Surrogate-model predictions

At the ML-estimated r²SCAN+rVV10 level, YGa2 (10-11) grown on LaVO4 (010) (remark: this method failed a lab check: work of separation) shows a work of separation of 1.17 J/m².

At the ML-estimated r²SCAN+rVV10 level, Pd2Si (11-21) grown on LiCoO2 (0001) (remark: this method failed a lab check: work of separation) shows a work of separation of 1 J/m².

According to ML-estimated r²SCAN+rVV10, Li2AgSb (110) grown on LiZnP (110) has a work of separation of 0.69 J/m².

At the ML-estimated r²SCAN+rVV10 level, Be (10-11) grown on CoAl (110) shows a work of separation of 4.01 J/m².

At the ML-estimated r²SCAN+rVV10 level, Pt2Si (101) grown on Cd (0001) shows a work of separation of 2.08 J/m².

At the ML-estimated r²SCAN+rVV10 level, Ni (111) grown on TiO (201) shows a work of separation of 3.26 J/m².

At the ML-estimated r²SCAN+rVV10 level, P63/mmc NbSe2(0001) on Pnma BaSi2O5(100) (remark: this method failed a lab check: work of separation) shows a work of separation of 0.3 J/m².

At the ML-estimated r²SCAN+rVV10 level, LaRu2 (100) grown on NiSi3P4 (100) (remark: this method failed a lab check: work of separation) shows a work of separation of 3.44 J/m².

At the ML-estimated r²SCAN+rVV10 level, a Sr (001) coating on α-silicon nitride-type Si3N4 (10−10) (remark: this method failed its lab check) shows a work of separation of 2.03 J/m².

According to ML-estimated r²SCAN+rVV10, Fm-3m TaN(100) on Pm-3m ErMg(100) has a work of separation of 2.52 J/m².

According to ML-estimated r²SCAN+rVV10, Pm-3m Cu3Au(100) on I4/mcm Mo5Si3(110) has a work of separation of 3.77 J/m².

According to ML-estimated r²SCAN+rVV10, BaS3 (101) grown on Ag3AsS4 (010) has a work of separation of 0.59 J/m².